{"formula": "Ti2As", "sg": "P4/nmm", "case": "(102) surface", "xc": "ML-r2SCAN+rVV10", "surface energy per unit area [J/m²]": 1.91}
{"formula": "In0.5Ga0.5As/In0.3125Ga0.6875Sb on InP(001)", "xc": "ML-HSE06 with spin–orbit coupling", "remark": "this method failed a lab check", "CBM of In0.3125Ga0.6875Sb relative to In0.5Ga0.5As [eV]": 0.65}